Surrogate-model predictions

## C [Fd-3m], Ge on C's site next to interstitial N
ML-HSE06 results
remark: shallow levels aren't counted
(+/0) thermodynamic transition level below the conduction band edge: 3.55 eV

## bixbyite In2O3 [Ia-3], interstitial Cl next to interstitial Cr
ML-HSE06 results
remark: shallow levels aren't counted
(2+/+) thermodynamic transition level below the conduction band edge: 0.58 eV

## theta-Al2O3, carbon–chlorine defect pair (C_O–Cl_O)
ML-estimated HSE06 results
remark: shallow levels aren't counted
(3+/+) thermodynamic transition level below the conduction band edge: 4.8 eV

## hexagonal La2O3 [P-3m1, trigonal], carbon–strontium defect pair (C_La–Sr_La)
ML-predicted HSE06 results
remark: shallow levels aren't counted
(+/0) thermodynamic transition level below the conduction band edge: 4.39 eV